Estimates for ideal, clean interfaces

TiN(100)/AgLaOS(102) junction / surrogate r2SCAN+rVV10 (remark: this method failed a lab check: work of separation) / ideal work of separation (W_sep): 1.22 J m⁻²
Cr2O3(01-12)/ZnSiN2(010) junction / surrogate r2SCAN+rVV10 / ideal work of separation (W_sep): 3.36 J m⁻²
Ta(110) on LaScO3(010) (orthorhombic perovskite structure) / surrogate r2SCAN+rVV10 (remark: this method failed a lab check: a work of adhesion's change between two substrates) / separation work: 2.02 J m⁻²
PdHg(101)/TaNi2(001) junction / surrogate r2SCAN+rVV10 / ideal work of separation (W_sep): 3.18 J m⁻²
PtGe2(010)/VB2(10-12) junction / surrogate r2SCAN+rVV10 / ideal work of separation (W_sep): 3.48 J m⁻²
NbAu2(10-11)/ScGe(111) junction / surrogate r2SCAN+rVV10 / ideal work of separation (W_sep): 2.56 J m⁻²
RbTbSe2(10-11)/SrZn2As2(10-11) junction / surrogate r2SCAN+rVV10 / ideal work of separation (W_sep): 0.54 J m⁻²
BaBr2(100)/RbI(100) junction / surrogate r2SCAN+rVV10 / ideal work of separation (W_sep): 0.32 J m⁻²